# Properties predicted by machine learning for possibly hypothetical materials (not calculations)

orthorhombic BaSeO4 [Cmce] by ML-r²SCAN shifted to the HSE06 gap => RI at 589 nm (along c) 1.70
tetragonal GaBi2O4F [P4/mmm] by ML-r²SCAN shifted to the HSE06 gap => RI at 589 nm (along c) 2.24
triclinic Mo3Al2Ca3H2S11 [P-1] by ML-r²SCAN shifted to the HSE06 gap => RI at 589 nm (along c) 2.88
monoclinic CsUO5SeF [P2_1/c] by ML-r²SCAN shifted to the HSE06 gap => RI at 589 nm (along c) 1.77